Compound, Space group, System, Functional, Energy of formation [eV]
CoSeO3·H2O, P2_1/c, "neutral hydrogen vacancy (VH), H-rich conditions", ML-r2SCAN+U, 2.6
YV5O14, P2_1/c, "neutral yttrium vacancy (Vac_{Y}), Y-rich conditions", ML-r²SCAN, 14.3
Cu4HfS4, I-42m, "neutral copper vacancy (VCu), Cu-rich conditions", ML-r²SCAN, 0.4
Hf2MgTa9N6, P21/c, "neutral N vacancy, N-rich", ML-r²SCAN, 2.9
BiMg3O5, P-1, "neutral oxygen vacancy (VO), O-rich conditions", ML-r²SCAN, 1.9
CsIr2B2, P4/mmm, "neutral cesium vacancy (VCs), Cs-rich conditions", ML-r²SCAN, 1.5
Sr2Bi3Mo3OsPt2, C2/m, "neutral platinum vacancy (VPt), Pt-rich conditions", ML-r2SCAN+rVV10, 2.3
La2RuPN, P4/mmm, "neutral La vacancy, La-rich", ML-r²SCAN, 3.1
AuPb, P6_3/mmc, "neutral lead vacancy (VPb), Pb-rich conditions", ML-r²SCAN, 1.0
Cs3La2YSe6, C2/m, "neutral Y vacancy, Y-rich", ML-r2SCAN+rVV10, 9.3
bismuth selenite, P2_1/c, "neutral bismuth vacancy (VBi), Bi-rich conditions", ML-r²SCAN, 6.7
La2VO4(AsO4), I-4m2, "neutral oxygen vacancy (Vac_{O}), O-rich conditions", ML-r²SCAN, 2.8
ZnAlPd, Cmcm, "neutral palladium vacancy (VPd), Pd-rich conditions", ML-r²SCAN, 2.1
BaSrTa2O7, Immm, "neutral strontium vacancy (VSr), Sr-rich conditions", ML-r²SCAN, 9.9
CsTiMoO4(AsO4), P3, "neutral O vacancy, O-rich", ML-r²SCAN, 1.6
CsPtAg, P4_2/mmc, "neutral silver vacancy (VAg), Ag-rich conditions", ML-r²SCAN, 0.5
Gd6SeO12, R-3, "neutral oxygen vacancy (VO), O-rich conditions", ML-r²SCAN, 2.4
RbLiLa2Ga2O7, C2, "neutral oxygen vacancy (VO), O-rich conditions", ML-r²SCAN, 4.3
Cs2SiB4O9, C2, "neutral oxygen vacancy (VO), O-rich conditions", ML-r²SCAN, 5.6
CaS3O6, Immm, "neutral oxygen vacancy (VO), O-rich conditions", ML-r²SCAN, 2.5
TiSn2N4, P-3m1, "neutral nitrogen vacancy (VN), N-rich conditions", ML-r²SCAN, 0.5
Zr2Sc5Zn9Co9, R-3, "neutral zirconium vacancy (VZr), Zr-rich conditions", ML-r²SCAN, 2.6
Ta2NiPd5, Cmcm, "neutral nickel vacancy (VNi), Ni-rich conditions", ML-r2SCAN+rVV10, 1.8
La3BN, Pnma, "neutral B vacancy, B-rich", ML-r²SCAN, 0.7